Within ML-r²SCAN, a stack with a mixed oxide of gallium (50%) and protactinium (50%) between amorphous SiO2 and amorphous HfO2 (remark: a learned potential made the glass; this method failed a lab check; the HfO2 is largely crystalline) is found to have a gate threshold voltage shift of -0.034 V.
Within ML-r²SCAN, a stack with a mixed oxide of yttrium (50%) and zirconium (50%) between amorphous SiO2 and amorphous HfO2 (remark: a learned potential made the glass; this method failed a lab check; the HfO2 is largely crystalline) is found to have a gate threshold voltage shift of -0.230 V.
Within ML-r²SCAN, a stack with a mixed oxide of thorium (75%) and lutetium (25%) between amorphous SiO2 and amorphous HfO2 (remark: a learned potential made the glass; this method failed a lab check; the HfO2 is largely crystalline) is found to have a gate threshold voltage shift of -0.329 V.
amorphous SiO2/HfO2 with an oxide layer of 50% Nb and 50% V was studied in ML-r²SCAN (remark: a learned potential made the glass; this method failed a lab check; the HfO2 is largely crystalline), where its gate threshold voltage shift equals -0.267 V.
a stack with a mixed oxide of niobium (50%) and tungsten (50%) between amorphous SiO2 and amorphous HfO2 was studied in ML-r²SCAN (remark: a learned potential made the glass; this method failed a lab check; the HfO2 is largely crystalline), where its gate threshold voltage shift equals -0.215 V.
Within ML-r²SCAN, a stack with a mixed oxide of gallium (75%) and polonium (25%) between amorphous SiO2 and amorphous HfO2 (remark: a learned potential made the glass; this method failed a lab check; the HfO2 is largely crystalline) is found to have a gate threshold voltage shift of -0.291 V.
Within ML-r²SCAN, a stack with a mixed oxide of yttrium (75%) and vanadium (25%) between amorphous SiO2 and amorphous HfO2 (remark: a learned potential made the glass; this method failed a lab check; the HfO2 is largely crystalline) is found to have a gate threshold voltage shift of -0.314 V.
Within ML-r²SCAN, a stack with a mixed oxide of lanthanum (75%) and silver (25%) between amorphous SiO2 and amorphous HfO2 (remark: a learned potential made the glass; this method failed a lab check; the HfO2 is largely crystalline) is found to have a gate threshold voltage shift of -0.815 V.
Within ML-r²SCAN, the a-SiO2/a-HfO2 heterostructure with a ternary oxide interlayer of 50 cation% Ho and 50 cation% Ta at a cation sheet density of 10.9×10¹⁴ cm⁻² (remark: a learned potential made the glass; this method failed a lab check; the HfO2 is largely crystalline) is found to have a gate threshold voltage shift of -0.150 V.
Within ML-r²SCAN, a stack with a mixed oxide of thallium (75%) and germanium (25%) between amorphous SiO2 and amorphous HfO2 (remark: a learned potential made the glass; this method failed a lab check; the HfO2 is largely crystalline) is found to have a gate threshold voltage shift of -1.059 V.
a stack with a mixed oxide of terbium (50%) and zirconium (50%) between amorphous SiO2 and amorphous HfO2 was studied in ML-r²SCAN (remark: a learned potential made the glass; this method failed a lab check; the HfO2 is largely crystalline), where its gate threshold voltage shift equals -0.247 V.
Within ML-r²SCAN, a stack with a mixed oxide of neodymium (75%) and titanium (25%) between amorphous SiO2 and amorphous HfO2 (remark: a learned potential made the glass; this method failed a lab check; the HfO2 is largely crystalline) is found to have a gate threshold voltage shift of -0.431 V.
Within ML-r²SCAN, a stack with a mixed oxide of technetium (75%) and tellurium (25%) between amorphous SiO2 and amorphous HfO2 (remark: a learned potential made the glass; this method failed a lab check; the HfO2 is largely crystalline) is found to have a gate threshold voltage shift of -0.336 V.
Within ML-r²SCAN, a stack with a mixed oxide of tin (75%) and rubidium (25%) between amorphous SiO2 and amorphous HfO2 (remark: a learned potential made the glass; this method failed a lab check; the HfO2 is largely crystalline) is found to have a gate threshold voltage shift of -0.588 V.
Within ML-r²SCAN, an amorphous SiO2–HfO2 dielectric stack whose tin oxide interlayer contains 10.9×10¹⁴ cations per square centimetre (remark: a learned potential made the glass; this method failed a lab check; the HfO2 is largely crystalline) is found to have a gate threshold voltage shift of -0.016 V.
a stack with a mixed oxide of holmium (75%) and europium (25%) between amorphous SiO2 and amorphous HfO2 was studied in ML-r²SCAN (remark: a learned potential made the glass; this method failed a lab check; the HfO2 is largely crystalline), where its gate threshold voltage shift equals -0.374 V.
Within ML-r²SCAN, a stack with a mixed oxide of tungsten (75%) and tantalum (25%) between amorphous SiO2 and amorphous HfO2 (remark: a learned potential made the glass; this method failed a lab check; the HfO2 is largely crystalline) is found to have a gate threshold voltage shift of -0.216 V.
Within ML-r²SCAN, a stack with a mixed oxide of actinium (75%) and boron (25%) between amorphous SiO2 and amorphous HfO2 (remark: a learned potential made the glass; this method failed a lab check; the HfO2 is largely crystalline) is found to have a gate threshold voltage shift of -0.541 V.
Within ML-r²SCAN, amorphous SiO2/HfO2 with an oxide layer of 75% Yb and 25% Sr (remark: a learned potential made the glass; this method failed a lab check; the HfO2 is largely crystalline) is found to have a gate threshold voltage shift of -0.528 V.
amorphous SiO2/HfO2 with an oxide layer of 75% Ta and 25% Tc was studied in ML-r²SCAN (remark: a learned potential made the glass; this method failed a lab check; the HfO2 is largely crystalline), where its gate threshold voltage shift equals -0.316 V.
Within ML-r²SCAN, amorphous SiO2/HfO2 with an oxide layer of 50% Ra and 50% Th (remark: a learned potential made the glass; this method failed a lab check; the HfO2 is largely crystalline) is found to have a gate threshold voltage shift of -0.789 V.
a stack with a mixed oxide of tellurium (75%) and tantalum (25%) between amorphous SiO2 and amorphous HfO2 was studied in ML-r²SCAN (remark: a learned potential made the glass; this method failed a lab check; the HfO2 is largely crystalline), where its gate threshold voltage shift equals -0.823 V.
a stack with a mixed oxide of silver (75%) and tantalum (25%) between amorphous SiO2 and amorphous HfO2 was studied in ML-r²SCAN (remark: a learned potential made the glass; this method failed a lab check; the HfO2 is largely crystalline), where its gate threshold voltage shift equals -0.857 V.
a stack with a mixed oxide of cesium (75%) and strontium (25%) between amorphous SiO2 and amorphous HfO2 was studied in ML-r²SCAN (remark: a learned potential made the glass; this method failed a lab check; the HfO2 is largely crystalline), where its gate threshold voltage shift equals -2.056 V.
Within ML-r²SCAN, the amorphous SiO2/HfO2 interface modified by a layer of gallium oxide (remark: a learned potential made the glass; this method failed a lab check; the HfO2 is largely crystalline) is found to have a gate threshold voltage shift of 0.134 V.
a stack with a mixed oxide of tungsten (75%) and uranium (25%) between amorphous SiO2 and amorphous HfO2 was studied in ML-r²SCAN (remark: a learned potential made the glass; this method failed a lab check; the HfO2 is largely crystalline), where its gate threshold voltage shift equals -0.231 V.
Within ML-r²SCAN, a stack with a mixed oxide of gallium (75%) and strontium (25%) between amorphous SiO2 and amorphous HfO2 (remark: a learned potential made the glass; this method failed a lab check; the HfO2 is largely crystalline) is found to have a gate threshold voltage shift of -0.316 V.
Within ML-r²SCAN, a stack with a mixed oxide of terbium (50%) and yttrium (50%) between amorphous SiO2 and amorphous HfO2 (remark: a learned potential made the glass; this method failed a lab check; the HfO2 is largely crystalline) is found to have a gate threshold voltage shift of -0.406 V.
a stack with a mixed oxide of vanadium (50%) and titanium (50%) between amorphous SiO2 and amorphous HfO2 was studied in ML-r²SCAN (remark: a learned potential made the glass; this method failed a lab check; the HfO2 is largely crystalline), where its gate threshold voltage shift equals -0.207 V.
a stack with a mixed oxide of thulium (75%) and dysprosium (25%) between amorphous SiO2 and amorphous HfO2 was studied in ML-r²SCAN (remark: a learned potential made the glass; this method failed a lab check; the HfO2 is largely crystalline), where its gate threshold voltage shift equals -0.282 V.
Within ML-r²SCAN, a stack with a mixed oxide of titanium (75%) and lutetium (25%) between amorphous SiO2 and amorphous HfO2 (remark: a learned potential made the glass; this method failed a lab check; the HfO2 is largely crystalline) is found to have a gate threshold voltage shift of -0.063 V.
Within ML-r²SCAN, amorphous SiO2/HfO2 with an oxide layer of 75% Lu and 25% Ta (remark: a learned potential made the glass; this method failed a lab check; the HfO2 is largely crystalline) is found to have a gate threshold voltage shift of -0.140 V.